Rough figures, taken from calculations and perturbed at random.

Estimated partition energy in Al0.5Ga0.5As relative to GaAs for the Sn-for-Al or Sn-for-Ga substitution at the heterointerface of Al0.5Ga0.5As on (001)-oriented GaAs (incorporated dose: 1.56x10^14 at/cm2) (approximate DFT (r2SCAN)): about 0.01 eV.
Checked the approximate hybrid DFT (HSE06) partition energy in In0.25Ga0.75As relative to GaAs for In0.25Ga0.75As on (001) GaAs with S substitution for As at the interface (incorporated dose: 1.56x10^14 at/cm2) and got about -0.09 eV.
What does approximate DFT (r2SCAN) give for the solute partitioning energy from silicon into Si0.5Ge0.5 of an interstitial chlorine impurity at the film-substrate interface of Si0.5Ge0.5 on Si(111) (incorporated dose: 1.95x10^14 at/cm2) (remark: the alloy is an ordered stand-in)? -0.4 eV.
The partition energy in Al0.25Ga0.75As relative to GaAs for the Be-for-Al or Be-for-Ga substitution at the heterointerface of Al0.25Ga0.75As on (001)-oriented GaAs (incorporated dose: 1.56x10^14 at/cm2), according to approximate DFT (r2SCAN), is 0.1 eV.
For F as an interstitial at the interface of Ge on Si(001) (1.69×10¹⁴ per cm²), we find the approximate hybrid DFT (HSE06) solute energy difference (germanium interior minus silicon interior) to be about 0.03 eV.
What does approximate hybrid DFT (HSE06) give for the solute energy difference (germanium interior minus silicon interior) of interstitial lithium at the interface of germanium grown on (110)-oriented silicon (incorporated dose: 1.59x10^14 at/cm2)? about -0.11 eV.
This section concerns the Zn-for-Al or Zn-for-Ga substitution at the heterointerface of Al0.25Ga0.75As on (001)-oriented GaAs (incorporated dose: 1.56x10^14 at/cm2), whose partition energy in Al0.25Ga0.75As relative to GaAs in approximate hybrid DFT (HSE06) is about 0.03 eV.
As for Zn in place of Ga or In at the interface of In0.25Ga0.75As on GaAs(001) (1.56×10¹⁴ per cm²), the partition energy in In0.25Ga0.75As relative to GaAs with approximate DFT (r2SCAN) comes out at -0.27 eV.
If approximate DFT (r2SCAN) is used for the Ge-for-Al or Ge-for-Ga substitution at the heterointerface of Al0.25Ga0.75N on (0001)-oriented GaN (incorporated dose: 2.85x10^14 at/cm2), the resulting partition energy in Al0.25Ga0.75N relative to GaN is about 0.13 eV.
Approximate hybrid DFT (HSE06) predicts the solute partitioning energy from silicon into Si0.5Ge0.5 for Al incorporated on Ge or Si sites at the boundary between the Si0.5Ge0.5 layer and the underlying Si(110) (incorporated dose: 1.19x10^14 at/cm2) (remark: the alloy is an ordered stand-in) to be about -0.3 eV.
The value we adopt for the approximate DFT (r2SCAN) solute partitioning energy from silicon into Si0.5Ge0.5 of In incorporated on Ge or Si sites at the boundary between the Si0.5Ge0.5 layer and the underlying Si(111) (incorporated dose: 1.95x10^14 at/cm2) (remark: the alloy is an ordered stand-in) is -0.26 eV.
The predicted partition energy in In0.5Ga0.5P relative to GaAs for the Te-for-As or Te-for-P substitution at the heterointerface of In0.5Ga0.5P on (001)-oriented GaAs (incorporated dose: 1.56x10^14 at/cm2), using approximate hybrid DFT (HSE06), is 0.1 eV.
Going by approximate DFT (r2SCAN), the partition energy in In0.5Ga0.5As relative to InP for the Fe-for-Ga or Fe-for-In substitution at the heterointerface of In0.5Ga0.5As on (001)-oriented InP (incorporated dose: 1.43x10^14 at/cm2) should be about 0.0 eV.
The approximate hybrid DFT (HSE06) partition energy in In0.5Al0.5As relative to In0.5Ga0.5As for H_i at the In0.5Al0.5As/In0.5Ga0.5As(001) heterointerface (incorporated dose: 1.44x10^14 at/cm2) is 0.17 eV.
Density functional theory with approximate hybrid DFT (HSE06) puts the partition energy in In0.25Ga0.75N relative to GaN for the Cd-for-Ga or Cd-for-In substitution at the heterointerface of In0.25Ga0.75N on (0001)-oriented GaN (incorporated dose: 2.85x10^14 at/cm2) (remark: a nearly equal site gives another shift) at about -0.24 eV.
